ML estimates for real and hypothetical materials.

[ML-DFT (r2SCAN)] zinc titanium oxide (Zn2TiO4) (P-43n): εs = 9